Estimated by a model fitted to DFT

{"compound": "θ-aluminum oxide", "system": "H_i–C_Al", "method": "ML-estimated hybrid DFT (HSE06)", "pair binding energy for C_Al⁺¹ + H_i⁻¹ → (C_Al-H_i)⁰ (positive if bound) [eV]": 3.54}
{"compound": "diamond (carbon)", "system": "Cl_i–Vac_C", "method": "ML-estimated hybrid DFT (HSE06)", "pair binding energy for Vac_C⁻¹ + Cl_i⁺¹ → (Vac_C-Cl_i)⁰ (positive if bound) [eV]": 7.7}
{"compound": "diamond-cubic Ge", "space_group": "Fd-3m", "system": "Pd on Ge's site next to Sn on Ge's site", "method": "surrogate hybrid DFT (HSE06)", "pair binding energy for Pd_Ge⁺¹ + Sn_Ge⁰ → (Pd_Ge-Sn_Ge)⁺¹ (positive if bound) [eV]": 0.16}
{"compound": "bixbyite yttria", "system": "Cu_i–Ca_Y", "method": "ML-hybrid DFT (HSE06)", "pair binding energy for Fermi energy at mid-gap (positive if bound) [eV]": 0.5}
{"compound": "alpha-quartz silica", "system": "Cu_Si–Ca_Si", "method": "estimated hybrid DFT (HSE06)", "pair binding energy for neutral pair from neutral constituents (positive if bound) [eV]": 2.79}
{"compound": "alpha-quartz germania", "system": "Li_i–Ga_O", "method": "surrogate hybrid DFT (HSE06)", "pair binding energy for Ga_O⁺³ + Li_i⁺¹ → (Ga_O-Li_i)⁺⁴ (positive if bound) [eV]": -0.97}
{"compound": "h-BN", "space_group": "P63/mmc", "system": "Cd on B's site next to Sn on B's site", "method": "ML-predicted hybrid DFT (HSE06)", "pair binding energy for Cd_B⁺¹ + Sn_B⁺¹ → (Cd_B-Sn_B)⁺² (positive if bound) [eV]": -0.13}
{"compound": "4H-silicon carbide", "system": "Cu_i–C_Si", "method": "ML-hybrid DFT (HSE06)", "pair binding energy for neutral pair from neutral constituents (positive if bound) [eV]": 1.55}
{"compound": "bixbyite indium(III) oxide", "system": "O_i–Te_O", "method": "estimated hybrid DFT (HSE06)", "pair binding energy for Te_O⁰ + O_i⁰ → (Te_O-O_i)⁰ (positive if bound) [eV]": 0.73}
{"compound": "InGaZnO4", "space_group": "P2/m", "system": "Hf on Zn's site next to Si on Zn's site, an ordered alloy", "method": "surrogate hybrid DFT (HSE06)", "pair binding energy for Hf_Zn⁺² + Si_Zn⁺² → (Hf_Zn-Si_Zn)⁺⁴ (positive if bound) [eV]": -0.93}
{"compound": "β-silicon nitride", "space_group": "P63/m", "system": "Na_i–Al_Si", "method": "ML-estimated hybrid DFT (HSE06)", "pair binding energy for Al_Si⁰ + Na_i⁺¹ → (Al_Si-Na_i)⁺¹ (positive if bound) [eV]": 0.17}
{"compound": "gallium nitride", "system": "Vac_Ga–Na_Ga", "method": "ML-estimated hybrid DFT (HSE06)", "pair binding energy for Na_Ga⁰ + Vac_Ga⁺¹ → (Na_Ga-Vac_Ga)⁺¹ (positive if bound) [eV]": 2.65}
{"compound": "rutile tin dioxide", "space_group": "P42/mnm", "system": "Vac_Sn–Se_O", "method": "surrogate hybrid DFT (HSE06)", "pair binding energy for Se_O⁺¹ + Vac_Sn⁰ → (Se_O-Vac_Sn)⁺¹ (positive if bound) [eV]": 5.2}
{"compound": "monoclinic hafnia", "system": "Cu_i–W_Hf", "method": "ML-hybrid DFT (HSE06)", "pair binding energy for W_Hf⁺¹ + Cu_i⁺¹ → (W_Hf-Cu_i)⁺² (positive if bound) [eV]": 0.16}
{"compound": "zinc-blende ZnS", "space_group": "F-43m, cubic", "system": "defect pair of K at the Zn position and Mo at the Zn position", "method": "ML-estimated hybrid DFT (HSE06)", "pair binding energy for K_Zn⁻¹ + Mo_Zn⁰ → (K_Zn-Mo_Zn)⁻¹ (positive if bound) [eV]": 0.14}
{"compound": "indium phosphide", "system": "P_i–Be_In", "method": "estimated hybrid DFT (HSE06)", "pair binding energy for Be_In⁻¹ + P_i⁺³ → (Be_In-P_i)⁺² (positive if bound) [eV]": 1.84}
{"compound": "rhombohedral LaAlO3", "space_group": "R-3c", "system": "As on La's site next to interstitial C", "method": "ML-hybrid DFT (HSE06)", "pair binding energy for Fermi energy at the valence band edge (positive if bound) [eV]": 0.22}
{"compound": "sinoite (disilicon dinitride oxide)", "system": "Cl_i–Vac_N", "method": "estimated hybrid DFT (HSE06)", "pair binding energy for Vac_N⁺¹ + Cl_i⁺¹ → (Vac_N-Cl_i)⁺² (positive if bound) [eV]": 1.64}
{"compound": "gallium phosphide", "system": "Vac_P–Be_Ga", "method": "ML-hybrid DFT (HSE06)", "pair binding energy for Be_Ga⁻¹ + Vac_P⁺³ → (Be_Ga-Vac_P)⁺² (positive if bound) [eV]": 1.44}
{"compound": "β-gallium(III) oxide", "space_group": "C2/m", "system": "N_O–C_O", "method": "ML-hybrid DFT (HSE06)", "pair binding energy for C_O⁺⁴ + N_O⁺¹ → (C_O-N_O)⁺⁵ (positive if bound) [eV]": 0.79}
{"compound": "alpha-tin monoxide", "space_group": "P4/nmm", "system": "P_Sn–B_Sn", "method": "estimated hybrid DFT (HSE06)", "pair binding energy for neutral pair from neutral constituents (positive if bound) [eV]": 0.75}
{"compound": "silicon", "system": "C_Si–Ag_Si", "method": "ML-hybrid DFT (HSE06)", "pair binding energy for Ag_Si⁺¹ + C_Si⁰ → (Ag_Si-C_Si)⁺¹ (positive if bound) [eV]": 0.72}
{"compound": "cubic boron arsenide", "space_group": "F-43m", "system": "W_B–S_As", "method": "ML-estimated hybrid DFT (HSE06)", "pair binding energy for Fermi energy at the valence band edge (positive if bound) [eV]": -0.69}
{"compound": "monoclinic zirconium dioxide", "space_group": "P21/c", "system": "Se_O–As_Zr", "method": "ML-estimated hybrid DFT (HSE06)", "pair binding energy for neutral pair from neutral constituents (positive if bound) [eV]": 1.03}
{"compound": "wurtzite AlN", "space_group": "P63mc", "system": "Sb on Al's site next to interstitial Fe", "method": "ML-hybrid DFT (HSE06)", "pair binding energy for neutral pair from neutral constituents (positive if bound) [eV]": 0.83}
{"compound": "magnesium oxide", "system": "Cr_i–C_i", "method": "ML-hybrid DFT (HSE06)", "pair binding energy for Fermi energy at the conduction band edge (positive if bound) [eV]": 1.29}
{"compound": "2H-tungsten disulfide", "space_group": "P63/mmc", "system": "H_i–Be_W", "method": "estimated hybrid DFT (HSE06)", "pair binding energy for Fermi energy at mid-gap (positive if bound) [eV]": 1.99}